Estimates from a network trained on simulations for known or invented materials:

We ran ML-DFT-r2SCAN on PtBi2/ZnO(0001) and found that its interfacial energy is 1.21 J/m2.

We ran ML-DFT-r2SCAN on La2RuSi (space group Amm2, orthorhombic) and found that its formation energy is -0.57 eV/atom.

We ran ML-DD-RSH-CAM on W on Ta's site in YTaO4 (space group C2/c) (remark: further charges may be stable) and found that its ε(-1/0) − E_v is 5.10 eV.

When the PtAs2(100)/CaO(100) interface is calculated with ML-r²SCAN+rVV10 (remark: this method failed a lab check), the interface separation energy is 0.58 J/m2.

We ran ML-r²SCAN+rVV10 with HSE06 band edges on Ag3PSe4(010) on a rhombohedral Al2O3(11-23) substrate, fit 2 and found that its valence-band edge of the film above that of the substrate is 2.00 eV.

When the SiGe (Ge content 87.5%)/SiGe (Ge content 3.125%) heterojunction grown on GaAs(110) is calculated with ML-HSE06 with spin–orbit coupling (remark: this method failed a lab check), the valence-band edge of the first layer above that of the second layer is 0.49 eV.

We ran ML-r²SCAN+rVV10 on amorphous Ta73Ba27 oxide (remark: a learned potential made the glass) and found that its volumetric mass density is 7.10 g cm⁻³.

We ran ML-r²SCAN with HSE06's shift on a-Si0.74Al0.22Ca0.04O0.74N0.74 (remark: a learned potential made the glass; this method failed a lab check) and found that its estimated Tauc gap is 5.18 eV.

When the β-AlGaO3/β-Al1.5In0.25Ga0.25O3 heterojunction grown on β-LuGaO3(010) is calculated with an ML model of a dielectric-dependent hybrid with spin–orbit coupling (remark: this method failed a lab check), the conduction-band edge of the second layer above that of the first layer is -0.13 eV.

When Sb(0001)/orthorhombic perovskite-structured YAlO3(001) is calculated with ML-r²SCAN+rVV10 with HSE06 band edges, the electron barrier height is 3.99 eV.

When HgTaO3 (space group P-4n2, tetragonal) is calculated with ML-DFT-r2SCAN, the conduction-band effective mass is 0.82 m0.

When the (110) face of Li2MgHgP2 (space group I-42d, tetragonal) is calculated with ML-RPBE, the O adsorption energy (RPBE) is 0.06 eV.

We ran ML-r²SCAN+rVV10 on RbCuThS3 (space group Cmcm) and found that its estimated electronic band gap is 2.26 eV.

When Zr6NbFe5 (space group Cmmm, orthorhombic) is calculated with ML-DFT-r2SCAN, the plasma energy is 3.51 eV.

When Pm-3n Nb3Au(100) on I-42m Cu2HgGeS4(110) is calculated with ML-r²SCAN+rVV10 with HSE06 band edges (remark: this method failed a lab check), the electron barrier height is 0.41 eV.

When Al on the Mg site in Mg2ZrO4 (space group Pnma, orthorhombic) is calculated with an ML model of the study of a defect (r²SCAN, against HSE06's band edges) (remark: further charges may be stable), the defect formation energy at mid-gap under the most favorable growth conditions is -0.91 eV.

We ran an ML model of the study of adsorption in HSE06 (starting from r²SCAN+rVV10's structures) on the (11-1) face of Co3RhAs4 (space group Pm, monoclinic) and found that its C adsorption energy (HSE06) is 3.24 eV.

When the CaSnO3/SrZr0.75Sn0.25O3 heterojunction grown on KTaO3(001) is calculated with an ML model of a dielectric-dependent hybrid with spin–orbit coupling (remark: this method failed a lab check), the valence-band edge of the first layer above that of the second layer is -0.21 eV.

We ran ML-r²SCAN and r²SCAN+rVV10 on ScTaO3S (space group C2/m) and found that its low-frequency dielectric constant is 17.9.

When Nd3BiAs3O14 (space group P2/c) is calculated with ML-r²SCAN+rVV10, the m_h* is 7.5 m0.

We ran ML-DFT-HSE06 on Ni3ZnAl12 (space group P4/mmm, tetragonal) and found that its estimated electronic band gap is 0.00 eV.

We ran ML-DFT-r2SCAN on LiGaTaN3 (space group P212121) and found that its estimated electronic band gap is 3.00 eV.

We ran ML-DFT-r2SCAN on the In–Sb antisite pair in Zr2Pt2InSb (space group I-42d, tetragonal) (charge: 0) and found that its E_f (close antisite pair) is 0.69 eV.

When amorphous 88.7In2O3–11.3GeO2 (mol%) is calculated with ML-r²SCAN+rVV10 (remark: a learned potential made the glass), the formation energy per atom (E_form) is -1.78 eV/atom.